Estimates, from a fitted model

Columns: ML-estimated formation enthalpy per atom [eV/at.]; ML-estimated bulk modulus B [GPa]; ML-estimated volume per atom [Å³]; ML-estimated highest phonon frequency [cm⁻¹]
Ho5Sb3 = -1.10 70 26.9 179
Ga5K3O24P6 = -2.52 36 14.38 1217
Cr3H7O7Sm = -1.66 71 9.25 2620
BaBr4CsGaI2 = -1.67 13 39.0 231
arsenic trifluoride = -2.19 9 16.48 686
Yb12Co = -0.07 21 36.5 142
Y2Au17 = -0.31 140 17.92 163
Cl6Cs2NaTb = -2.50 21 31.1 273
Hg2P6 = -0.02 48 21.0 477
Al3MgMn3O10 = -2.83 190 10.07 759
NaO3Re = -1.80 170 11.36 695
Fe2GaRu [Fm-3m] = -0.18 190 12.90 254
S4Sc6SiSn2Te9 = -1.17 42 27.0 421
NiRhSb [P-62m] = -0.40 160 14.86 248
Ag2Cr4O13 = -1.36 40 13.52 980
Hf4N5 = -1.81 230 10.75 677